# Learned estimates of DFT results for possibly hypothetical materials

ML-r2SCAN meta-GGA run on Heusler NbNi2Sn finished: shear sound velocity = 2.22 km s⁻¹
ML-r2SCAN+rVV10 run on Sr2PdRh3Sb4 (P-4m2) finished: spectral reflectance R(λ) at 633 nm = 53.8 %